Surrogate-model predictions

surrogate r2SCAN+rVV10 gives Fm-3m Ir(111) on R-3m KDyS2(0001) (remark: this method failed a lab check: work of separation) an interfacial work of separation of 0.4 J/m^2.
surrogate r2SCAN+rVV10 predicts that Al(111) deposited on B-terminated aluminium diboride-structured MgB₂(0001) (remark: this method has passed no lab check, and failed one on pairs that react) has an interfacial work of separation of 3.7 J/m^2.
surrogate r2SCAN+rVV10 predicts that trigonal BeF₂(101̄1) covered by face-centered cubic Al(110) (remark: this method failed a lab check: work of separation) has an interfacial work of separation of 0.6 J/m^2.
surrogate r2SCAN+rVV10 predicts that rutile-type CoF₂(100) covered by L12 VRh₃(110) (remark: this method failed a lab check: work of separation) has an interfacial work of separation of 1.7 J/m^2.
surrogate r2SCAN+rVV10 gives Fm-3m Cu(110) on Pm-3m MgAg(100) an interfacial work of separation of 2.5 J/m^2.
surrogate r2SCAN+rVV10 predicts that C2/c Ta6S(10-1) on I4/mcm CoSn2(101) has an interfacial work of separation of 2.8 J/m^2.
surrogate r2SCAN+rVV10 gives trigonal CaCd₂P₂(101̄1) covered by cubic Co₂MnGa(100) (remark: this method failed a lab check: work of separation) an interfacial work of separation of 2.1 J/m^2.
surrogate r2SCAN+rVV10 predicts that Ce(111) deposited on FeB-structured TiSi(210) (remark: this method has passed no lab check, and failed one on pairs that react) has an interfacial work of separation of 2.5 J/m^2.
surrogate r2SCAN+rVV10 predicts that hexagonal LaCu₂(0001) covered by orthorhombic Ag₃Sn(001) has an interfacial work of separation of 2 J/m^2.
surrogate r2SCAN+rVV10 predicts that P4/mmm FePd(001) on P4mm BaTiO3(100) (remark: this method failed a lab check: work of separation) has an interfacial work of separation of 2.7 J/m^2.
surrogate r2SCAN+rVV10 gives tetragonal MnIr(112) covered by orthorhombic CuTe(001) an interfacial work of separation of 1.5 J/m^2.
surrogate r2SCAN+rVV10 gives Ta(110) deposited on FeB-structured HfSi(111) (remark: this method has passed no lab check, and failed one on pairs that react) an interfacial work of separation of 3.7 J/m^2.
surrogate r2SCAN+rVV10 predicts that trigonal SrMg₂Sb₂(0001) covered by pyrite-type PdSb₂(111) (remark: this method failed a lab check: work of separation) has an interfacial work of separation of 1.6 J/m^2.
surrogate r2SCAN+rVV10 predicts that cubic K₂O(111) covered by rhombohedral BiI₃(0001) has an interfacial work of separation of 0.4 J/m^2.
surrogate r2SCAN+rVV10 predicts that orthorhombic SrSnO₃(001) covered by cubic CoGa(110) (remark: this method failed a lab check: work of separation) has an interfacial work of separation of 1.5 J/m^2.
surrogate r2SCAN+rVV10 predicts that cubic MgTe₂(110) covered by orthorhombic ScAlN₂(110) [wurtzite (10-10)] has an interfacial work of separation of 1.3 J/m^2.
surrogate r2SCAN+rVV10 predicts that body-centered cubic Na(110) covered by L12-ordered CuAu₃(100) has an interfacial work of separation of 1.7 J/m^2.
surrogate r2SCAN+rVV10 gives rhombohedral SrNiF₆(112̄0) covered by tetragonal NbRu(101) (remark: this method failed a lab check: work of separation) an interfacial work of separation of 4.8 J/m^2.
surrogate r2SCAN+rVV10 predicts that cubic ZrMo₂(110) covered by C49 HfGe₂(010) has an interfacial work of separation of 3.9 J/m^2.
surrogate r2SCAN+rVV10 predicts that Pm-3m ZrRu(111) on P-3m1 Rb2PtC2(11-20) (remark: this method failed a lab check: work of separation) has an interfacial work of separation of 1.4 J/m^2.
surrogate r2SCAN+rVV10 predicts that tetragonal InGaAs₂(100) [zincblende (110)] covered by cubic Rb₂O(111) has an interfacial work of separation of 0.4 J/m^2.
surrogate r2SCAN+rVV10 gives P-6m2 WN(0001) on Pm-3n W(110) an interfacial work of separation of 6.7 J/m^2.
surrogate r2SCAN+rVV10 predicts that cubic SrPd₂(100) covered by tetragonal MnAl(001) has an interfacial work of separation of 3.1 J/m^2.
surrogate r2SCAN+rVV10 gives Mg(0001) deposited on ilmenite-structured MgTiO₃(101̄4) (remark: this method failed a lab check: a work of adhesion's change between two substrates) an interfacial work of separation of 0.9 J/m^2.
surrogate r2SCAN+rVV10 predicts that cubic CdSe(110) covered by cubic ScPdSb(100) has an interfacial work of separation of 0.9 J/m^2.
surrogate r2SCAN+rVV10 predicts that B2 PrHg(110) covered by monoclinic Pt₅Se₄(001) has an interfacial work of separation of 2.3 J/m^2.
surrogate r2SCAN+rVV10 gives Ccce AuSn4(001) on I41/amd BaCu2O2(100) (remark: this method failed a lab check: work of separation) an interfacial work of separation of 0.8 J/m^2.
surrogate r2SCAN+rVV10 predicts that cubic HgF₂(100) covered by cubic ZrMo₂(111) (remark: this method failed a lab check: work of separation) has an interfacial work of separation of 5.3 J/m^2.
surrogate r2SCAN+rVV10 predicts that cubic V₃Sn(100) covered by cubic Mo₃Si(110) has an interfacial work of separation of 5 J/m^2.
surrogate r2SCAN+rVV10 gives monoclinic ZrO₂(110) covered by hexagonal CaAgP(101̄0) an interfacial work of separation of 1.3 J/m^2.
surrogate r2SCAN+rVV10 gives Fm-3m Co(111) on C2/m TiO(20-1) an interfacial work of separation of 3.5 J/m^2.
surrogate r2SCAN+rVV10 predicts that CsCl-type ErMg(100) covered by cubic Nb₃Pt(110) has an interfacial work of separation of 3.7 J/m^2.